ML-r²SCAN predicts that Li8Th21Hg7 in R-3m has a bulk modulus of 50.1 GPa.

ML-GGA-PBEsol predicts that Na$_2$Sn$_6$S$_9$ in P$\bar{6}$2m has a bulk modulus of 34.8 GPa.